ML estimates for known or invented materials.

## Mg2CrRh3 (space group Cmmm, #65)
ML-r2SCAN meta-GGA results
mean interband ε″ (800–2500 nm): 45.1

## La4SiSnP2Pd4 (space group P4/nmm, #129)
ML-r2SCAN meta-GGA results
mean interband ε″ (800–2500 nm): 20.5

## Ti20Zn6In9Co2Rh3 (space group P4/mmm, #123)
ML-r2SCAN meta-GGA results
mean interband ε″ (800–2500 nm): 42.2

## Hf5TaSnRh7 (space group Pmmm, #47)
ML-r2SCAN meta-GGA results
mean interband ε″ (800–2500 nm): 34.9

## GeAu3 (space group P4/mmm)
ML-r2SCAN meta-GGA results
mean interband ε″ (800–2500 nm): 44.9

## Mg4Si4Pt5 (space group I4/m)
ML-r2SCAN meta-GGA results
mean interband ε″ (800–2500 nm): 40.6

## TiPd2Au6 (space group C2/m, #12)
ML-r2SCAN meta-GGA results
mean interband ε″ (800–2500 nm): 42.1

## Ca3Rh9Sb2 (space group Immm)
ML-r2SCAN meta-GGA results
mean interband ε″ (800–2500 nm): 49.7

## Nd2MgGe2 (space group P4/mbm, #127)
ML-r2SCAN meta-GGA results
mean interband ε″ (800–2500 nm): 15.8

## Er3Ga8Sb4 (space group Fm-3m, #225)
ML-r2SCAN meta-GGA results
mean interband ε″ (800–2500 nm): 63.7

## CoPdGa2 (space group Pmc2_1, #26)
ML-r2SCAN meta-GGA results
mean interband ε″ (800–2500 nm): 32.9

## MnCoFeZn (space group F-43m, #216)
ML-r2SCAN meta-GGA results
mean interband ε″ (800–2500 nm): 29.9

## Hf2Mn3CoMo18 (space group Amm2)
ML-r2SCAN meta-GGA results
mean interband ε″ (800–2500 nm): 65.8

## Y10Mg3Sc5Pd18 (space group C2/m)
ML-r2SCAN meta-GGA results
mean interband ε″ (800–2500 nm): 36.0

## ThRuC2 (space group Amm2)
ML-r2SCAN meta-GGA results
mean interband ε″ (800–2500 nm): 18.3

## NbCuNi2Pd2 (space group P4/mmm, #123)
ML-r2SCAN meta-GGA results
mean interband ε″ (800–2500 nm): 47.9